Note: every value here is a machine-learned estimate of the named method's result; none was calculated or measured. Some random noise has been added.

Property: Eb for neutral defects (positive = bound); system: Hf on Ge's site next to Te on Ge's site in diamond-cubic Ge (Fd-3m); ML-estimated DFT-HSE06 value: about 1.5 eV.
For a system consisting of chromium at an interstitial site adjacent to strontium on a lattice site (Cr_i–Sr_Ge) in α-Ge, the ML-estimated DFT-HSE06 binding energy (neutral defects, positive = bound) is about 2.2 eV.
Turning to the Mg–Cl complex (Mg_Ge–Clᵢ) in diamond-cubic Ge (Fd3̄m), the ML-estimated DFT-HSE06 binding energy (positive if they attract) (between neutral defects) amounts to 1.7 eV.
Turning to W on Ge's site next to interstitial B in diamond-cubic Ge (Fd-3m), the ML-estimated DFT-HSE06 binding energy (neutral pair from neutral constituents, positive if bound) amounts to about 2.50 eV.
For Na on Ge's site next to vanadium on Ge's site in zinc-blende SiGe (F-43m, an ordered alloy), ML-estimated DFT-HSE06 gives the pair binding energy for neutral pair from neutral constituents (positive if bound) as 2.00 eV.
Result for a Mo interstitial defect adjacent to a Na substitutional in germanium, ML-estimated DFT-HSE06 level, E_b for neutral pair from neutral constituents (positive means attraction): 2.30 eV.
Our ML-estimated DFT-HSE06 estimate of the trap binding energy (last interstitial only, all species neutral, positive if trapped) for a cluster of four Bi substituted next to a vacancy in silicon with interstitial Co attached is about 1.0 eV.
Method: ML-estimated DFT-HSE06; property: binding energy (positive if they attract) (between neutral defects); structure: a complex of a H interstitial defect and substitutional Se in germanium; value: 1.1 eV.
The predicted association energy for neutral defects (> 0 is attractive) for the (Se(Si)–Cd(Si)) defect complex in zinc-blende SiGe (F-43m, No. 216, alloy with ordered site occupancy), using ML-estimated DFT-HSE06, is 1.5 eV.
For C_i-Na_i in diamond cubic silicon (Fd-3m, #227), the ML-estimated DFT-HSE06 binding energy (positive if they attract) (between neutral defects) is about 1.6 eV.
Note on a vacant site bordered by two Mg and one S in substitutional positions in Si: vacancy-dopant cluster binding energy (amount by which the neutral cluster lies below all its isolated neutral parts) with ML-estimated DFT-HSE06 is 6.1 eV.
For the full dissociation energy (cost of separating the cluster into a vacancy and individual dopants, all neutral) of the dopant-decorated vacancy P2Se2V in diamond-cubic Ge, ML-estimated DFT-HSE06 yields 7.6 eV.
System: a complex of one vacancy and four Sb on adjoining lattice sites in diamond cubic Si (Fd-3m) with a single vanadium interstitial attached (remark: all defects neutral); functional: ML-estimated DFT-HSE06; interstitial trapping energy: about 1.77 eV.
The ML-estimated DFT-HSE06 data give the overall binding energy for a vacant site bordered by two Sb and two B in substitutional positions in α-germanium (remark: all defects neutral) as 3.7 eV.
According to ML-estimated DFT-HSE06, the binding energy of the complex for neutral pair from neutral constituents (positive means attraction) for the Cu_Si–Sc_Si center in diamond cubic Si (No. 227) equals 2.1 eV.
The short answer is that the ML-estimated DFT-HSE06 full dissociation energy (cost of separating the cluster into a vacancy and individual dopants, all neutral) for a vacancy decorated with one Si and two Bi on adjacent substitutional sites in Ge is 3.2 eV.
Here the complex binding energy (positive if bound) for neutral pair from neutral constituents for Cr on Ge's site next to interstitial Li in zinc-blende SiGe (F-43m, an ordered alloy) is given by ML-estimated DFT-HSE06 as 1.46 eV.
Modelling a nickel–barium defect pair (Ni<sub>Si</sub>–Ba<sub>Si</sub>) in diamond cubic Si with ML-estimated DFT-HSE06, one finds that the pairing energy (neutral pair from neutral constituents, energy cost of separating the pair) is 1.6 eV.
